## amorphous Zr29Ta28Nb24Ge19 oxide
ML-r2SCAN with HSE06's shift results
remark: a learned potential made the glass; this method failed a lab check
estimated E_g (Tauc): 4.53 eV

## a-GaGeTe (atomic ratio Ga:Ge:Te = 17:4:79)
ML-r2SCAN with HSE06's shift results
remark: a learned potential made the glass; this method failed a lab check
estimated E_g (Tauc): 0.65 eV

## a-K–Y–Ta–O (30.2 at.% K, 10.2 at.% Y, 8.3 at.% Ta and 51.2 at.% O)
ML-r2SCAN with HSE06's shift results
remark: a learned potential made the glass; this method failed a lab check
estimated E_g (Tauc): 4.42 eV

## a-Al–Ti–Zr–Si–O (26.4 at.% Al, 5.7 at.% Ti, 3.8 at.% Zr, 1.9 at.% Si and 62.3 at.% O)
ML-r2SCAN with HSE06's shift results
remark: a learned potential made the glass; this method failed a lab check
estimated E_g (Tauc): 4.41 eV

## a-Hf–Sc–Si–O–N (23.2 at.% Hf, 13.7 at.% Sc, 4.6 at.% Si, 23.4 at.% O and 35.1 at.% N)
ML-r2SCAN with HSE06's shift results
remark: a learned potential made the glass; this method failed a lab check
estimated E_g (Tauc): 3.23 eV

## a-Si–Mg–Al–O (19 at.% Si, 16.6 at.% Mg, 4 at.% Al and 60.5 at.% O)
ML-r2SCAN with HSE06's shift results
remark: a learned potential made the glass; this method failed a lab check
estimated E_g (Tauc): 5.90 eV

## a-Ta–Mg–O (24.8 at.% Ta, 6.6 at.% Mg and 68.6 at.% O)
ML-r2SCAN with HSE06's shift results
remark: a learned potential made the glass; this method failed a lab check
estimated E_g (Tauc): 4.75 eV

## a-Si–Al–Sr–O (28.3 at.% Si, 3.8 at.% Al, 2.8 at.% Sr and 65.1 at.% O)
ML-r2SCAN with HSE06's shift results
remark: a learned potential made the glass; this method failed a lab check
estimated E_g (Tauc): 7.02 eV

## a-Zr–Pb–O–N (31.2 at.% Zr, 10.4 at.% Pb, 29.8 at.% O and 28.6 at.% N)
ML-r2SCAN with HSE06's shift results
remark: a learned potential made the glass; this method failed a lab check
estimated E_g (Tauc): 2.63 eV

## a-InTiSbSe (atomic ratio In:Ti:Sb:Se = 34:21:16:29)
ML-r2SCAN with HSE06's shift results
remark: a learned potential made the glass; this method failed a lab check
estimated E_g (Tauc): 1.06 eV

## a-Si–Ta–O (25.1 at.% Si, 7.1 at.% Ta and 67.8 at.% O)
ML-r2SCAN with HSE06's shift results
remark: a learned potential made the glass; this method failed a lab check
estimated E_g (Tauc): 5.50 eV

## a-GeSbSe (atomic ratio Ge:Sb:Se = 43:16:41)
ML-r2SCAN with HSE06's shift results
remark: a learned potential made the glass; this method failed a lab check
estimated E_g (Tauc): 0.59 eV

## amorphous Ge53Ni25Hf22 oxynitride with 43% N
ML-r2SCAN with HSE06's shift results
remark: a learned potential made the glass; this method failed a lab check
estimated E_g (Tauc): 3.32 eV

## amorphous Sn85La15 oxide
ML-r2SCAN with HSE06's shift results
remark: a learned potential made the glass; this method failed a lab check
estimated E_g (Tauc): 2.66 eV

## amorphous Sb64Hf36 oxynitride with 39% N
ML-r2SCAN with HSE06's shift results
remark: a learned potential made the glass; this method failed a lab check
estimated E_g (Tauc): 2.79 eV

## amorphous Hf71La25Al4 oxynitride with 41% N
ML-r2SCAN with HSE06's shift results
remark: a learned potential made the glass; this method failed a lab check
estimated E_g (Tauc): 3.40 eV

## a-Hf–Zr–O–N (35.8 at.% Hf, 1.5 at.% Zr, 38.9 at.% O and 23.8 at.% N)
ML-r2SCAN with HSE06's shift results
remark: a learned potential made the glass; this method failed a lab check
estimated E_g (Tauc): 3.42 eV

## a-Ti–Si–Sr–O (20.1 at.% Ti, 8.2 at.% Si, 7.5 at.% Sr and 64.2 at.% O)
ML-r2SCAN with HSE06's shift results
remark: a learned potential made the glass; this method failed a lab check
estimated E_g (Tauc): 4.35 eV

## amorphous Ta49In27Si24 oxide
ML-r2SCAN with HSE06's shift results
remark: a learned potential made the glass; this method failed a lab check
estimated E_g (Tauc): 4.73 eV

## a-La–Zr–O (27.7 at.% La, 10.2 at.% Zr and 62 at.% O)
ML-r2SCAN with HSE06's shift results
remark: a learned potential made the glass; this method failed a lab check
estimated E_g (Tauc): 5.09 eV

## a-MoSeS (atomic ratio Mo:Se:S = 45:40:15)
ML-r2SCAN with HSE06's shift results
remark: a learned potential made the glass; this method failed a lab check
estimated E_g (Tauc): 2.04 eV

## amorphous Si8Te67Se25
ML-r2SCAN with HSE06's shift results
remark: a learned potential made the glass; this method failed a lab check
estimated E_g (Tauc): 0.67 eV

## amorphous Zn13S62Te25
ML-r2SCAN with HSE06's shift results
remark: a learned potential made the glass; this method failed a lab check
estimated E_g (Tauc): 1.06 eV

## a-LaSi (atomic ratio La:Si = 77:23)
ML-r2SCAN with HSE06's shift results
remark: a learned potential made the glass; this method failed a lab check
estimated E_g (Tauc): 2.20 eV

## a-Mg–Ta–O (25.7 at.% Mg, 13.9 at.% Ta and 60.4 at.% O)
ML-r2SCAN with HSE06's shift results
remark: a learned potential made the glass; this method failed a lab check
estimated E_g (Tauc): 5.04 eV

## a-Nb–Si–Al–O (17.5 at.% Nb, 9 at.% Si, 4.7 at.% Al and 68.8 at.% O)
ML-r2SCAN with HSE06's shift results
remark: a learned potential made the glass; this method failed a lab check
estimated E_g (Tauc): 4.41 eV

## a-Zn–W–Si–Mg–O (16.4 at.% Zn, 9.3 at.% W, 7.1 at.% Si, 4.5 at.% Mg and 62.8 at.% O)
ML-r2SCAN with HSE06's shift results
remark: a learned potential made the glass; this method failed a lab check
estimated E_g (Tauc): 4.33 eV

## a-Zr–Ba–La–Ge–O (20 at.% Zr, 9.3 at.% Ba, 4.1 at.% La, 3.7 at.% Ge and 62.9 at.% O)
ML-r2SCAN with HSE06's shift results
remark: a learned potential made the glass; this method failed a lab check
estimated E_g (Tauc): 5.26 eV

## a-BaSiSe (atomic ratio Ba:Si:Se = 7:29:64)
ML-r2SCAN with HSE06's shift results
remark: a learned potential made the glass; this method failed a lab check
estimated E_g (Tauc): 2.46 eV

## amorphous Ge13Sb19Se68
ML-r2SCAN with HSE06's shift results
remark: a learned potential made the glass; this method failed a lab check
estimated E_g (Tauc): 1.56 eV

## a-La–Si–O (20.2 at.% La, 16.5 at.% Si and 63.3 at.% O)
ML-r2SCAN with HSE06's shift results
remark: a learned potential made the glass; this method failed a lab check
estimated E_g (Tauc): 6.10 eV

## a-GeAsSe (atomic ratio Ge:As:Se = 18:25:57)
ML-r2SCAN with HSE06's shift results
remark: a learned potential made the glass; this method failed a lab check
estimated E_g (Tauc): 1.55 eV